formula; space group; system; method; remark; result
Li3TiN2; I-42d; -; ML-r2SCAN; -; modulus of rigidity (G) 63 GPa
Y2HfN3; Fddd; (111) surface; ML-r2SCAN; -; E_vac − EF 2.3 eV
PbB2O4; P21/c; (001) surface; ML-r2SCAN; -; γ_surf 0.4 J m⁻²
Ni; P63/mmc; (0001) surface; ML-r2SCAN; -; E_vac − EF 4.9 eV
MgNb2O4; Pm; (10-1) surface, from the bulk band edges; ML-HSE06; -; IP 3.9 eV
Hg0.4375Cd0.1875Mg0.375Te/Cd0.375Mg0.625Te on CdTe(110); -; -; ML-HSE06 with spin–orbit coupling; this method failed a lab check; ΔEv (Hg0.4375Cd0.1875Mg0.375Te relative to Cd0.375Mg0.625Te) 0.4 eV
amorphous Zr41Hf23La20Ta16 oxide; -; -; ML-r2SCAN with HSE06's shift; "a learned potential made the glass; this method failed a lab check"; predicted E_Tauc 5.1 eV
Li2Ti3H6O11; I4mm; -; ML-r2SCAN; -; formation energy per atom -2.2 eV/atom
LaIrAl6 intermetallic; I4/mmm; -; ML-r2SCAN; -; modulus of rigidity (G) 53 GPa
Sc7InAs4P4; Cm; -; ML-r2SCAN; -; intraband plasma frequency 2.1 eV
SiScOxNy glass (Si:Sc = 70:30, O:N = 88:12); -; -; an ML model of a learned potential; -; volumetric mass density 2.7 g/cm3
barium tin antimonide Ba4Sn3Sb3; Cmce; -; ML-r2SCAN; -; formation energy per atom -0.9 eV/atom
Zn(0001) on In2O3(11−20) (corundum structure); -; -; ML-r2SCAN+rVV10 with HSE06 band edges; -; n-type Schottky barrier -0.6 eV
amorphous Mo57Si20Nb13La10 oxide; -; -; ML-r2SCAN+rVV10; a learned potential made the glass; formation energy -2.6 eV/atom
Heusler Fe2MnSi; -; (100)-oriented surface; ML-r2SCAN; -; E_vac − EF 4.0 eV
niobium gallium lead carbide Nb4GaPb7C4; R-3m; -; ML-r2SCAN; -; Drude plasma frequency calculated with r2SCAN 4.6 eV
gallium titanium oxide GaTiO6; P-1; -; ML-r2SCAN+U and HSE06; -; ion-clamped dielectric constant 3.6
Ge0.71Si0.21Ta0.08O2.04 glass; -; -; ML-r2SCAN; a learned potential made the glass; dielectric constant κ (static) 5.8
Ge; Fm-3m; dilute Cu solute; ML-r2SCAN; -; solution energy referenced to the solute's elemental chemical potential 0.8 eV
HfYOxNy glass (Hf:Y = 74:26, O:N = 77:23); -; -; ML-r2SCAN+rVV10; a learned potential made the glass; formation energy -3.3 eV/atom
potassium thallium sulfide K3TlS3; C2/m; -; ML-r2SCAN+rVV10; -; valence-band hole effective mass 4 m₀
Si0.28Se0.35S0.37 glass; -; -; ML-r2SCAN+rVV10; a learned potential made the glass; volumetric mass density 2.6 g/cm3
P-3m1 Er2O2Se(0001)/C2/m AlNbO4(20-1) heterojunction; -; -; ML-r2SCAN+rVV10 with HSE06 band edges; 4f levels left out; ΔEv (Er2O2Se relative to AlNbO4) 2.1 eV
TiAg4Fe3 intermetallic; Im-3m; (100)-oriented surface; ML-r2SCAN; -; oxygen adsorption energy calculated with the r²SCAN functional -1.4 eV